Surrogate-model predictions

When the C_O-V_In complex in c-In2O3 is calculated with ML-HSE06 (remark: shallow levels aren't counted), the charge transition level (+3/+2) below the conduction band minimum is 0.39 eV.

We ran estimated HSE06 on the P_Si-Zn_Si complex in 4H-SiC (remark: shallow levels aren't counted) and found that its 0/-1 level relative to the VBM is 0.68 eV.

When a complex of Mn at a Zn site and Sn in place of one Zn atom in wurtzite ZnO is calculated with estimated HSE06 (remark: shallow levels aren't counted), the energy of the +2/+1 transition above the valence band top is 2.22 eV.

When a complex of the gallium vacancy and a chlorine atom at an interstitial site in wurtzite GaN is calculated with ML-HSE06, the equilibrium binding energy at mid-gap is 3.7 eV.

When the first-neighbour pair formed by As occupying one Ga site and a vacant As site in zinc-blende GaAs is calculated with ML-estimated HSE06, the binding energy (positive if they attract) (As_Ga(0) + v_As(-1) → As_Ga–v_As(-1)) is 1.39 eV.

When barium replacing a zirconium atom paired with tantalum in place of one zirconium atom in monoclinic ZrO2 is calculated with surrogate HSE06, the complex binding energy for total charge +2 is 0.07 eV.

We ran ML-predicted r2SCAN on interstitial Si diffusion in Cu2O (Pn-3m) (cuprite, charge +2) and found that its hopping barrier for long-range diffusion is 0.78 eV.

We ran ML-predicted r2SCAN on migration of interstitial S in SnO2 (P42/mnm) (rutile, charge -2) and found that its migration enthalpy is 0.41 eV.

We ran surrogate HSE06 on Te in interstitial configuration [0] in GeO2 (α-quartz) and found that its long-range migration barrier is 0.89 eV.

When one B atom in place of a host C atom paired with a single F atom replacing C at nearest-neighbour distance in C (Fd-3m) is calculated with surrogate HSE06 (remark: shallow levels aren't counted), the -1/-2 level relative to the VBM is 4.81 eV.

We ran estimated r2SCAN on Cd_Ta–V_Ta pair in TaN (WC-type) and found that its rate-limiting migration barrier is 3.13 eV.

When the 1NN complex of the Cu_i defect with N substituting for O in monoclinic Ga2O3 is calculated with estimated HSE06, the fixed-charge binding energy for N_O(0) + Cu_i(+1) → N_O–Cu_i(+1) is 0.75 eV.

When an interstitial N atom in the first coordination shell of the Ni interstitial in diamond cubic Si (Fd-3m) is calculated with ML-predicted HSE06, the binding energy (positive if they attract) (N_i(0) + Ni_i(0) → N_i–Ni_i(0)) is 0.76 eV.

We ran ML-predicted HSE06 on interstitial H adjacent to substitutional Ti on the Hf site in monoclinic HfO2 and found that its binding energy (positive if they attract) (Ti_Hf(-1) + H_i(+1) → Ti_Hf–H_i(0)) is 0.57 eV.

We ran surrogate HSE06 on Ta in interstitial configuration [+3] in BeO (P63mc) (wurtzite) and found that its hopping barrier for long-range diffusion is 2.27 eV.

We ran estimated HSE06 on the Sc_Al-W_Al pair in θ-Al2O3 and found that its neutral-state association energy is 0.14 eV.

We ran ML-predicted HSE06 on a Zn atom occupying a Hf site beside F at an O site in HfZrO4 (Pc) (an ordered alloy) (remark: shallow levels aren't counted) and found that its transition level for +1/0 relative to the VBM is 0.94 eV.

When a Na atom occupying a La site beside a Mg atom occupying an Al site in rhombohedral LaAlO3 is calculated with estimated HSE06, the binding energy associated with Mg_Al(-1) + Na_La(-2) → Mg_Al–Na_La(-3) is -0.26 eV.

When interstitial H and Be substituting for Si on neighbouring sites in hafnon, HfSiO4 is calculated with ML-predicted HSE06, the binding energy when E_F lies at the conduction band's bottom is -0.87 eV.

When vacancy-mediated Na_Ag (V_Ag partner) in Ag (Fm-3m) (fcc) is calculated with ML-estimated r2SCAN, the hopping barrier for long-range diffusion is 0.72 eV.

We ran surrogate r2SCAN on W substituting Si and migrating via a Si vacancy in NiSi (orthorhombic) and found that its hopping barrier for long-range diffusion is 1.82 eV.

We ran ML-r2SCAN on N-site C with an adjacent N vacancy, q = +2 in orthorhombic Si2N2O and found that its rate-limiting migration barrier is 3.95 eV.

We ran estimated HSE06 on the 1NN complex of a single Ga atom replacing Mg with Sb on the Mg sublattice in rock-salt MgO and found that its complex binding energy with E_F at the conduction band's bottom is 0.3 eV.

When the +1 state of N atom at an interstitial site in orthorhombic YF3 is calculated with estimated HSE06, the migration barrier is 1.35 eV.

When the nearest-neighbour pair of the Na interstitial and an extra Cl atom between lattice sites in 2H-MoS2 is calculated with estimated HSE06 (remark: shallow levels aren't counted), the transition level above valence band (+1/0) is 0.75 eV.

When Nb on Ti's site next to interstitial Cr in rutile (TiO2) is calculated with ML-estimated HSE06, the binding energy (positive if they attract) (Nb_Ti(+1) + Cr_i(0) → Nb_Ti–Cr_i(+1)) is 0.19 eV.

We ran ML-predicted r2SCAN on vacancy-mediated molybdenum diffusion in TiSi2 (Fddd) (C54, on Si's site, paired with a vacancy of Si) and found that its hopping barrier for long-range diffusion is 1.91 eV.

When Mo substituting for B and a single F interstitial side by side in bulk hexagonal BN is calculated with ML-estimated HSE06, the binding energy (positive if they attract) (Fermi level at the valence band's top) is 0.92 eV.

We ran estimated r2SCAN on Re on the N site paired with a N vacancy in ZrN (Fm-3m) (rock-salt) and found that its migration barrier is 4.14 eV.

We ran ML-HSE06 on the Re_In-Ti_In pair in zinc-blende InP (F-43m) (remark: shallow levels aren't counted) and found that its +3/+2 ionization level above the VBM is 0.28 eV.

We ran ML-HSE06 on the Fe_Al-Cr_i pair in wurtzite AlN (P63mc) (remark: shallow levels aren't counted) and found that its location of ε(0/-1) above the valence band edge is 4.42 eV.

We ran surrogate HSE06 on the nearest-neighbour configuration of Be on the Si sublattice and O substituting for Si in zinc-blende SiGe (F-43m) (an ordered alloy) and found that its E_B (neutral) is 1.87 eV.